Formula & Functional & Remark & Mass density [g/cc] \\
\hline
glassy Ta-As-Ge-Se (9 at.% As, 6 at.% Ge and 6 at.% Se, balance Ta) & ML-r2SCAN+rVV10 & a learned potential made the glass & 14.55 \\
glassy silicon boron sodium oxide (Si$_{0.67}$B$_{0.17}$Na$_{0.16}$O$_{1.675}$) & ML-r2SCAN+rVV10 & a learned potential made the glass & 2.22 \\
SiZnCaO$_{x}$ glass (Si:Zn:Ca = 69:17:14) & ML-r2SCAN+rVV10 & a learned potential made the glass & 2.77 \\
amorphous Fe47B19Co30Ta4 & ML-r2SCAN meta-GGA & a learned potential made the glass & 8.39 \\
glassy K$_{22.8}$Nb$_{21.9}$O$_{33.1}$N$_{22.1}$ & ML-r2SCAN+rVV10 & a learned potential made the glass & 3.97 \\
amorphous Zn44Sb33Zr16In7 oxide & ML-r2SCAN+rVV10 & a learned potential made the glass & 5.88 \\
glassy Te-Sb-Se (33 at.% Sb and 29 at.% Se, balance Te) & ML-r2SCAN+rVV10 & a learned potential made the glass & 5.59 \\
NbTaLaO$_{x}$ glass (Nb:Ta:La = 46:35:19) & ML-r2SCAN+rVV10 & a learned potential made the glass & 5.91 \\
amorphous As25Ge23Se24Te28 & ML-r2SCAN+rVV10 & a learned potential made the glass & 4.89 \\
glassy Hf$_{31.4}$Sr$_{5.5}$O$_{52.3}$N$_{10.7}$ & ML-r2SCAN+rVV10 & a learned potential made the glass & 8.81 \\
glassy Se-S-Ga-Fe (18 at.% S, 11 at.% Ga and 9 at.% Fe, balance Se) & ML-r2SCAN+rVV10 & a learned potential made the glass & 4.08 \\
glassy Hf$_{28.6}$Y$_{10.6}$O$_{36.5}$N$_{24.3}$ & ML-r2SCAN+rVV10 & a learned potential made the glass & 8.60 \\
glassy Si$_{24.5}$Ta$_{10}$Sr$_{3.8}$O$_{29.6}$N$_{32.1}$ & ML-r2SCAN+rVV10 & a learned potential made the glass & 4.86 \\
glassy Se-Si-As (35 at.% Si and 18 at.% As, balance Se) & ML-r2SCAN+rVV10 & a learned potential made the glass & 3.46 \\
amorphous Sb31Ga41In28 & ML-r2SCAN+rVV10 & a learned potential made the glass & 6.16 \\
amorphous Ti77Al23 oxynitride with 50% N & ML-r2SCAN+rVV10 & a learned potential made the glass & 3.98 \\
glassy zirconium calcium silicon oxide (Zr$_{0.5}$Ca$_{0.29}$Si$_{0.21}$O$_{1.71}$) & ML-r2SCAN+rVV10 & a learned potential made the glass & 4.13 \\
amorphous Fe56Al19Mg25 & ML-r2SCAN meta-GGA & a learned potential made the glass & 4.82 \\
amorphous Si48La43Mo9 oxide & ML-r2SCAN+rVV10 & a learned potential made the glass & 4.62 \\
glassy indium gallium zinc tin oxide (In$_{0.37}$Ga$_{0.26}$Zn$_{0.22}$Sn$_{0.15}$O$_{1.465}$) & ML-r2SCAN+rVV10 & a learned potential made the glass & 6.23 \\
amorphous Sr96Ti4 oxide & ML-r2SCAN+rVV10 & a learned potential made the glass & 4.36 \\
glassy hafnium yttrium oxide (Hf$_{0.61}$Y$_{0.39}$O$_{1.805}$) & ML-r2SCAN+rVV10 & a learned potential made the glass & 7.88 \\
glassy aluminum zinc zirconium silicon oxide (Al$_{0.37}$Zn$_{0.26}$Zr$_{0.19}$Si$_{0.18}$O$_{1.555}$) & ML-r2SCAN+rVV10 & a learned potential made the glass & 3.99 \\
melt-quenched amorphous Sn-Ge (33 at.% Ge, balance Sn) & ML-r2SCAN+rVV10 & a learned potential made the glass & 6.01 \\